Estimated by a model fitted to DFT

When a tetragonal magnesium fluoride (101)/orthorhombic yttrium orthoferrite (110) junction is calculated with ML-estimated r2SCAN+rVV10, the work of separation is 1.58 J/m². We ran ML-estimated r2SCAN+rVV10 on a tetragonal BaNb₄O₆(001)/rhombohedral Pt₂Te₃(0001) junction and found that its work of separation is 0.72 J/m².